These calculated values have been blurred a little, so none is exact

- α-Al2O3, nearest-neighbor pair of calcium substituting for aluminum and carbon at an aluminum site: approximate HSE06 pair binding energy (C_Al(+1) + Ca_Al(-1) → C_Al–Ca_Al(0)) 1.11 eV
- C [Fd-3m], Al_C-Be_C complex: approximate HSE06 binding energy when E_F lies at the conduction band's bottom -2.41 eV
- 4H-SiC, As on Si's site next to F on C's site: approximate HSE06 association energy for As_Si(+1) + F_C(0) → As_Si–F_C(+1) 1.73 eV
- alpha-CaF2, O_F-F_i pair: approximate HSE06 binding energy for O_F(0) + F_i(-1) → O_F–F_i(-1) 0.22 eV
- β-Si3N4, H interstitial paired with the C_Si substitutional defect at nearest-neighbour distance: approximate HSE06 energy released by the reaction C_Si(0) + H_i(+1) → C_Si–H_i(+1) 1.06 eV
- diamond cubic Si [Fd-3m], Al on Si's site next to interstitial Cu: approximate HSE06 binding energy (positive if they attract) (between neutral defects) 1.5 eV
- wurtzite GaN [P63mc], B_Ga-Ca_Ga pair: approximate HSE06 binding energy (positive if they attract) (B_Ga(0) + Ca_Ga(-1) → B_Ga–Ca_Ga(-1)) 0.61 eV
- hexagonal La2O3 [P-3m1], substitutional fluorine on the oxygen sublattice next to an oxygen atom at an interstitial site: approximate HSE06 (remark: F_O–O_i(-1) has rearranged away from the named sites) binding energy with the Fermi level at mid-gap 1.05 eV
- low quartz (SiO2), nearest-neighbour pair of the Ge_Si substitutional defect and an extra K atom between lattice sites: approximate HSE06 (remark: the host may rearrange around Ge_Si–K_i(-1); the host may rearrange around K_i(-1)) binding energy at E_F = the conduction band's bottom 2.23 eV
- bixbyite Sc2O3, nearest-neighbour pair of the Sc vacancy and N substituting for O: approximate HSE06 Fermi-level-dependent binding energy at mid-gap 0.46 eV
- β-Ga2O3, In on Ga's site next to a vacancy of Ga: approximate HSE06 (remark: In_Ga–v_Ga(-3) may not be converged; In_Ga–v_Ga can rearrange into a lower defect; v_Ga can rearrange into a lower defect) defect-pair binding energy for In_Ga(0) + v_Ga(-3) → In_Ga–v_Ga(-3) -0.15 eV
- m-HfO2, C-on-O substitution and W at a site normally held by Hf side by side: approximate HSE06 (remark: the host may rearrange around C_O–W_Hf(+7); C_O–W_Hf(+7) may not be converged; C_O–W_Hf can rearrange into a lower defect) binding energy associated with C_O(+5) + W_Hf(+2) → C_O–W_Hf(+7) -1.15 eV
- wurtzite AlN, Si_Al-Zn_Al pair: approximate HSE06 energy gain upon Si_Al(+1) + Zn_Al(-1) → Si_Al–Zn_Al(0) 0.65 eV
- quartz-type GeO2, Y at a site normally held by Ge immediately neighbouring one N atom in place of a host O atom: approximate HSE06 (remark: N_O–Y_Ge can rearrange into a lower defect; Y_Ge can rearrange into a lower defect) binding energy with pair and constituents neutral 1.26 eV
- HfSiO4 [I41/amd], P on Si's site next to a vacancy of O: approximate HSE06 binding energy (positive if they attract) (P_Si(+1) + v_O(0) → P_Si–v_O(+1)) 0.74 eV
- bixbyite In2O3 [Ia-3], Hf on In's site next to N on O's site: approximate HSE06 binding energy of the pair in charge state +1 -0.16 eV
- cuprite Cu2O, missing Cu atom beside Cl substituting for O: approximate HSE06 (remark: the host may rearrange around Cl_O(-1)) binding energy for E_F pinned at the conduction band's bottom 0.67 eV
- monoclinic ZrO2, aluminum on the zirconium site next to silicon substituting for zirconium: approximate HSE06 complex binding energy for total charge 0 0.97 eV
- zircon, ZrSiO4, vacancy on the Zr sublattice and F at a site normally held by O on neighbouring sites: approximate HSE06 (remark: the host may rearrange around v_Zr(0)) charge-neutral pair binding energy 5.85 eV
- crystalline InGaZnO4, with Ga and Zn ordered in rows, F_O-Li_Zn pair: approximate HSE06 energy released by the reaction F_O(+1) + Li_Zn(+1) → F_O–Li_Zn(+2) 0.23 eV
- zinc-blende GaAs, Te at an As site next to a vacancy on the As site: approximate HSE06 (remark: Te_As–v_As can rearrange into a lower defect; v_As can rearrange into a lower defect) binding energy (positive if they attract) (Te_As(+1) + v_As(+1) → Te_As–v_As(+2)) 0.06 eV
- bulk 2H-MoS2, nearest-neighbor pair of a missing sulfur atom and a vacant molybdenum site: approximate HSE06 (remark: v_Mo–v_S(-3) may not be converged) complex binding energy for total charge -3 1.47 eV
- HfZrO4 [Pc], first-neighbour pair formed by a single Si atom replacing Hf and a vacant O site, an ordered alloy: approximate HSE06 binding energy of the complex formed via Si_Hf(0) + v_O(0) → Si_Hf–v_O(0) 0.52 eV
- germanium, 1NN complex of S substituting for Ge with the Sb-on-Ge substitution: approximate HSE06 binding energy, neutral complex from neutral partners 0.88 eV